* Al0.875Ga0.125As0.375Sb0.625/ZnSe on GaAs(001): ML-HSE06 with spin–orbit coupling (remark: this method failed a lab check) conduction-band offset (ZnSe minus Al0.875Ga0.125As0.375Sb0.625) -0.07 eV
* SNO (C2): ML-HSE06 with spin-orbit coupling where it matters, averaged at 300 K average effective mass of holes with the HSE06 hybrid functional 1.82 mₑ
* La6Ta3Co4Au2 (C2/m): ML-r²SCAN plasma energy ħω_p 2.28 eV
* largely disordered Sc3Os on amorphous Al2O3: ML-r²SCAN (remark: a learned potential made the glass; this method failed a lab check) WF_eff 3.37 eV
* Co21P2N6 (Fm-3m), (311) facet: ML-r²SCAN E_vac − E_F 4.57 eV
* KNb0.5Ta0.5O3/Ba0.5Ca0.5Sn0.75Ge0.25O3 heterojunction (substrate: NaTa0.75Nb0.25O3(001)): an ML model of a dielectric-dependent hybrid with spin–orbit coupling (remark: this method failed a lab check) valence-band offset (KTa0.5Nb0.5O3 minus Ba0.5Ca0.5Sn0.75Ge0.25O3) 0.28 eV
* Mg8PtAu2 (C2/m): ML-r²SCAN shear modulus G 27.6 GPa
* amorphous Mg42Mo31B16Ca11 oxynitride with 23% N: ML-r²SCAN (remark: a learned potential made the glass) static relative permittivity 12.5